{"formula": "silver mercury tin sulfide Ag2HgSnS4", "sg": "No. 121", "xc": "ML-r2SCAN with spin–orbit coupling", "valence-band spin-splitting strength αv [eV Å]": 0.156}
{"formula": "MgZn4Ag4Sn2S11", "sg": "No. 31", "xc": "ML-r2SCAN with spin–orbit coupling", "valence-band spin-splitting strength αv [eV Å]": 0.069}
{"formula": "C18H8F2Se2", "sg": "No. 14", "xc": "ML-r2SCAN with spin–orbit coupling", "valence-band spin-splitting strength αv [eV Å]": 0.000}
{"formula": "sodium scandium sulfide NaScS2", "sg": "No. 166", "xc": "ML-r2SCAN with spin–orbit coupling", "valence-band spin-splitting strength αv [eV Å]": 0.000}
{"formula": "Mn3Zn12InHgS17", "sg": "No. 62", "xc": "ML-r2SCAN with spin–orbit coupling", "valence-band spin-splitting strength αv [eV Å]": 0.000}
{"formula": "nickel indium fluoride NiIn2F8", "sg": "No. 198", "xc": "ML-r2SCAN with spin–orbit coupling", "valence-band spin-splitting strength αv [eV Å]": 0.059}
{"formula": "C16H17NO2S", "sg": "No. 4", "xc": "ML-r2SCAN with spin–orbit coupling", "valence-band spin-splitting strength αv [eV Å]": 0.017}
{"formula": "MgAu2F8", "sg": "P21/c", "xc": "ML-r2SCAN with spin–orbit coupling", "valence-band spin-splitting strength αv [eV Å]": 0.000}
{"formula": "LiLaOS", "sg": "No. 129", "xc": "ML-r2SCAN with spin–orbit coupling", "valence-band spin-splitting strength αv [eV Å]": 0.000}
{"formula": "barium magnesium selenide BaMgSe2", "sg": "No. 62", "xc": "ML-r2SCAN with spin–orbit coupling", "valence-band spin-splitting strength αv [eV Å]": 0.000}
{"formula": "sodium cesium protactinium telluride Na2CsPaTe4", "sg": "No. 10", "xc": "ML-r2SCAN with spin–orbit coupling", "valence-band spin-splitting strength αv [eV Å]": 0.000}
{"formula": "Cs2PO3", "sg": "No. 12", "xc": "ML-r2SCAN with spin–orbit coupling", "valence-band spin-splitting strength αv [eV Å]": 0.000}
{"formula": "magnesium mercury platinum oxide MgHgPtO4", "sg": "No. 74", "xc": "ML-r2SCAN with spin–orbit coupling", "valence-band spin-splitting strength αv [eV Å]": 0.000}
{"formula": "C12Cs8N2O4S2", "sg": "No. 15", "xc": "ML-r2SCAN with spin–orbit coupling", "valence-band spin-splitting strength αv [eV Å]": 0.000}
{"formula": "calcium technetium nitride CaTcN3", "sg": "No. 15", "xc": "ML-r2SCAN with spin–orbit coupling", "valence-band spin-splitting strength αv [eV Å]": 0.000}
{"formula": "KC4O2F2", "sg": "No. 13", "xc": "ML-r2SCAN with spin–orbit coupling", "valence-band spin-splitting strength αv [eV Å]": 0.000}
{"formula": "strontium gold oxide Sr5Au2O8", "sg": "No. 4", "xc": "ML-r2SCAN with spin–orbit coupling", "valence-band spin-splitting strength αv [eV Å]": 0.104}
{"formula": "Ho2PoS2", "sg": "No. 71", "xc": "ML-r2SCAN with spin–orbit coupling", "valence-band spin-splitting strength αv [eV Å]": 0.000}
{"formula": "strontium calcium telluride SrCaTe2", "sg": "No. 14", "xc": "ML-r2SCAN with spin–orbit coupling", "valence-band spin-splitting strength αv [eV Å]": 0.000}
{"formula": "Rb3AcSc2O6", "sg": "Fdd2", "xc": "ML-r2SCAN with spin–orbit coupling", "valence-band spin-splitting strength αv [eV Å]": 0.099}
{"formula": "strontium zinc selenide Sr2ZnSe3", "sg": "No. 62", "xc": "ML-r2SCAN with spin–orbit coupling", "valence-band spin-splitting strength αv [eV Å]": 0.000}
{"formula": "zirconium(IV) molybdate", "sg": "No. 4", "xc": "ML-r2SCAN with spin–orbit coupling", "valence-band spin-splitting strength αv [eV Å]": 0.066}
{"formula": "bismuth aluminum oxide Bi3Al5O12", "sg": "No. 230", "xc": "ML-r2SCAN with spin–orbit coupling", "valence-band spin-splitting strength αv [eV Å]": 0.000}
{"formula": "cesium protactinium nitride CsPaN2", "sg": "No. 166", "xc": "ML-r2SCAN with spin–orbit coupling", "valence-band spin-splitting strength αv [eV Å]": 0.000}
{"formula": "lithium barium hafnium sulfide Li2BaHfS4", "sg": "No. 121", "xc": "ML-r2SCAN with spin–orbit coupling", "valence-band spin-splitting strength αv [eV Å]": 0.095}
{"formula": "strontium platinum selenide SrPt4Se5", "sg": "No. 71", "xc": "ML-r2SCAN with spin–orbit coupling", "valence-band spin-splitting strength αv [eV Å]": 0.000}
{"formula": "LiGaCO4", "sg": "No. 148", "xc": "ML-r2SCAN with spin–orbit coupling", "valence-band spin-splitting strength αv [eV Å]": 0.000}
{"formula": "La4Y2Hg2Se5S5", "sg": "Pnma", "xc": "ML-r2SCAN with spin–orbit coupling", "valence-band spin-splitting strength αv [eV Å]": 0.000}
{"formula": "SnGe2S6", "sg": "C2/c", "xc": "ML-r2SCAN with spin–orbit coupling", "valence-band spin-splitting strength αv [eV Å]": 0.000}
{"formula": "RhI2Br", "sg": "No. 12", "xc": "ML-r2SCAN with spin–orbit coupling", "valence-band spin-splitting strength αv [eV Å]": 0.000}
{"formula": "Sr3TiGe2O9", "sg": "No. 164", "xc": "ML-r2SCAN with spin–orbit coupling", "valence-band spin-splitting strength αv [eV Å]": 0.000}
{"formula": "C7H4ClFO", "sg": "P21/c", "xc": "ML-r2SCAN with spin–orbit coupling", "valence-band spin-splitting strength αv [eV Å]": 0.000}